Estimated by a model fitted to DFT

We ran ML-predicted r2SCAN+rVV10 on the interface between Fe(110) and orthorhombic perovskite-type LaGaO$_{3}$(010) (remark: this method failed a lab check: a work of adhesion's change between two substrates) and found that its work of separation is 2.29 J/m².

When ZrSi$_{2}$(001) on top of CoPt(100) is calculated with ML-predicted r2SCAN+rVV10, the work of separation is 4.04 J/m².

When ZrTe$_{3}$(001) on top of Na$_{2}$S$_{5}$(110) is calculated with ML-predicted r2SCAN+rVV10 (remark: this method failed a lab check: work of separation), the work of separation is 0.21 J/m².

We ran ML-predicted r2SCAN+rVV10 on YZn(110) on top of Ti$_{5}$Si$_{3}$(10$\bar{1}$0) and found that its work of separation is 3.07 J/m².

When Mo(110) on top of Cs$_{2}$O(10$\bar{1}$4) is calculated with ML-predicted r2SCAN+rVV10 (remark: this method failed a lab check: work of separation), the work of separation is 0.61 J/m².

We ran ML-predicted r2SCAN+rVV10 on the interface between Ba(110) and TiAl-ended antiperovskite-type Ti$_{3}$AlN(111) (remark: this method has passed no lab check, and failed one on pairs that react) and found that its work of separation is 1.73 J/m².

When Fd-3m Gd2Sn2O7(110) on F-43m AlSb(110) is calculated with ML-predicted r2SCAN+rVV10, the work of separation is 0.94 J/m².

We ran ML-predicted r2SCAN+rVV10 on ThIr$_{5}$(10$\bar{1}$0) on top of Bi$_{2}$TeO$_{6}$(010) (remark: this method failed a lab check: work of separation) and found that its work of separation is 3.37 J/m².

We ran ML-predicted r2SCAN+rVV10 on Rb$_{2}$SnCl$_{6}$(100) on top of Ca$_{3}$SnO(110) and found that its work of separation is 1.48 J/m².

We ran ML-predicted r2SCAN+rVV10 on Sr(10$\bar{1}$0) on top of TiSi$_{2}$(010) [Fddd] and found that its work of separation is 1.87 J/m².

We ran ML-predicted r2SCAN+rVV10 on BaTe$_{3}$(100) on top of BaAl$_{2}$O$_{4}$(0001) and found that its work of separation is 0.41 J/m².

We ran ML-predicted r2SCAN+rVV10 on α-W(111) on top of Sc$_{5}$Ge$_{3}$(0001) and found that its work of separation is 4.36 J/m².

We ran ML-predicted r2SCAN+rVV10 on NbSe$_{2}$(0001) on top of RbNdO$_{2}$(0001) (remark: this method failed a lab check: work of separation) and found that its work of separation is 0.55 J/m².

We ran ML-predicted r2SCAN+rVV10 on LaPd$_{3}$(100) on top of Pr$_{2}$O$_{2}$Se(0001) (remark: this method failed a lab check: work of separation) and found that its work of separation is 1.42 J/m².

We ran ML-predicted r2SCAN+rVV10 on HoS(100) on top of LaInO$_{3}$(100) (remark: this method failed a lab check: work of separation) and found that its work of separation is 1.69 J/m².

When Ni$_{2}$In$_{3}$(10$\bar{1}$0) on top of Ti(0001) is calculated with ML-predicted r2SCAN+rVV10, the work of separation is 3.86 J/m².

When P63/mmc Be(0001) on Pm-3m Ti3InN(110) is calculated with ML-predicted r2SCAN+rVV10, the work of separation is 3.57 J/m².

We ran ML-predicted r2SCAN+rVV10 on Pnma PtSi(011) on C2/m NbSb2(001) and found that its work of separation is 2.68 J/m².

We ran ML-predicted r2SCAN+rVV10 on CrN(100) on top of KH(110) and found that its work of separation is 0.75 J/m².

We ran ML-predicted r2SCAN+rVV10 on VP(10$\bar{1}$0) on top of RuB$_{2}$(100) and found that its work of separation is 2.73 J/m².

When SrAg$_{5}$(0001) on top of Zn$_{2}$PN$_{3}$(100) is calculated with ML-predicted r2SCAN+rVV10 (remark: this method failed a lab check: work of separation), the work of separation is 1.21 J/m².

When NbRu(110) on top of Nb$_{2}$B$_{3}$(111) is calculated with ML-predicted r2SCAN+rVV10, the work of separation is 4.43 J/m².

When TaAs(103) on top of NiO(100) is calculated with ML-predicted r2SCAN+rVV10 (remark: this method failed a lab check: work of separation), the work of separation is 1.13 J/m².

When NiTe$_{2}$(0001) on top of Sc$_{5}$Ge$_{3}$(0001) is calculated with ML-predicted r2SCAN+rVV10, the work of separation is 2.21 J/m².

We ran ML-predicted r2SCAN+rVV10 on P42/nmc HfO2(001) on Cmcm CaSO4(010) and found that its work of separation is 0.63 J/m².

We ran ML-predicted r2SCAN+rVV10 on BiF$_{3}$(100) on top of SrSiO$_{3}$(10$\bar{1}$) and found that its work of separation is 1.01 J/m².

We ran ML-predicted r2SCAN+rVV10 on PdGa(110) on top of Ta(100) and found that its work of separation is 3.93 J/m².

When Mo$_{5}$Si$_{3}$(110) on top of Mo$_{3}$Ge(100) is calculated with ML-predicted r2SCAN+rVV10, the work of separation is 4.04 J/m².

We ran ML-predicted r2SCAN+rVV10 on ZnO(11$\bar{2}$0) on top of TlCl(100) and found that its work of separation is 0.47 J/m².

We ran ML-predicted r2SCAN+rVV10 on the interface between V(110) and WSi-ended W5Si3-type W$_{5}$Si$_{3}$(110) (remark: this method has passed no lab check, and failed one on pairs that react) and found that its work of separation is 5.37 J/m².

When Mn$_{3}$Ga(001) on top of CsAu(100) is calculated with ML-predicted r2SCAN+rVV10 (remark: this method failed a lab check: work of separation), the work of separation is 1.17 J/m².

We ran ML-predicted r2SCAN+rVV10 on ZrRu(111) on top of AlAs(110) (remark: this method failed a lab check: work of separation) and found that its work of separation is 2.72 J/m².